Surrogate-model predictions for possibly hypothetical materials:

With ML-HSE06 + spin-orbit coupling, we obtain for the Mg0.125Cd0.125Zn0.75O/CdxZn1−xO (x = 0.125) interface grown on Al0.4375Ga0.5625N(0001) (remark: this method failed a lab check) a CBO (Cd0.125Zn0.875O relative to Mg0.125Cd0.125Zn0.75O) of -0.17 eV.
Calculations on orthorhombic MgCaO2 (Pna2_1) with ML-r²SCAN yield a static dielectric constant κ of 7.4.
With ML-r²SCAN, we obtain for an AuGa contact to Si (110), with interfacial Au an interfacial energy of 0.68 J m⁻².
Calculations on Nb3W/a-SiO2 with ML-r²SCAN (remark: a learned potential made the glass; this method failed a lab check) yield an EWF of 3.95 eV.
Calculations on monoclinic Cs2RbGaO3(0 0 1) surface (C2/m) (from the bulk band edges) with ML-HSE yield an ionization potential of 3.22 eV.
With ML-r²SCAN, we obtain for monoclinic Pd4Pt2Mg3 (C2/m) a free-carrier plasma frequency of 4.42 eV.
Calculations on the N_O defect in orthorhombic Mo2O4(P2O7) (Pnma) with ML-r²SCAN with HSE06 band edges (remark: further charges may be stable) yield a (+/0) level relative to the valence band maximum of 0.99 eV.
Calculations on LaYb2Pd (Cmcm) with ML-r²SCAN yield a free-carrier plasma frequency of 1.96 eV.
With ML-r²SCAN+rVV10, we obtain for orthorhombic AsVO5 (P2_12_12_1) a G-modulus of 31.0 GPa.
With ML-r²SCAN+rVV10, we obtain for Ag2PtMoTe6 (P21/m) a K0 of 36.7 GPa.
With ML-r²SCAN+rVV10 with HSE06 band edges, we obtain for the Pm-3m PdCu3 (110)/P-3m1 CaMg2Sb2 (0001) interface (remark: this method failed a lab check) a Schottky barrier to the conduction band of 0.68 eV.
With ML-r²SCAN, we obtain for the (103) surface of Zr2TiAs3 (Immm) a workfunction of 3.84 eV.
Calculations on the V_Rh^0 defect in cubic RhCu (I-43m) (rhodium-rich environment) with ML-r²SCAN yield a defect formation energy of 1.21 eV.
Calculations on tetragonal K2IrF6 (P4_2/mnm) with ML-r²SCAN yield a ΔHf of -2.41 eV atom⁻¹.
With ML-r²SCAN with HSE06 band edges, we obtain for a Ta2Si contact to ZnTe (001) (remark: this method failed a lab check) a Schottky barrier to the conduction band of 1.36 eV.
Calculations on amorphous Y0.9Sr0.1O1.45 on 4H-SiC with ML-r²SCAN with hybrid band edges (remark: a learned potential made the glass; this method failed a lab check) yield a CBO (Y0.9Sr0.1O1.45 relative to 4H-SiC) of -0.22 eV.
With ML-r²SCAN, we obtain for monoclinic K3C6O2N8H (C2/c) (evaluated at temperature T = 300 K) an isotopically pure κph of 0.76 W/(m K).
With ML-r²SCAN, we obtain for Ca4In4Ni8Rh5 (P-6) a ΔHf of -0.28 eV atom⁻¹.
With ML-r²SCAN with HSE06 band edges, we obtain for the O_i defect in triclinic Ag2Te2O7 (P-1) (remark: further charges may be stable) a (+/0) level relative to the valence band maximum of 0.89 eV.
With ML-r²SCAN, we obtain for rhombohedral Sc2TeP (R3m) a free-carrier plasma frequency of 2.94 eV.
Calculations on rhombohedral Ho3Cd8(11-20) surface (R-3m) with ML-r²SCAN yield a γ_surf of 0.99 J m⁻².
With ML-r²SCAN, we obtain for amorphous Si0.5La0.36Sr0.14O1.68 (remark: a learned potential made the glass) a predicted band gap Eg including band-tail states of 4.49 eV.
With ML-r²SCAN+rVV10 with HSE06 band edges, we obtain for the Fm-3m Au (111)/Cmcm BaPdS2 (110) interface (remark: this method failed a lab check) a Schottky barrier to the conduction band of 0.31 eV.
Calculations on tetragonal Ca9Sm4Sc2O18 (I4/mmm) with ML-DD-RSH-CAM with spin-orbit coupling (remark: 4f levels left out) yield a predicted electronic band gap of 6.10 eV.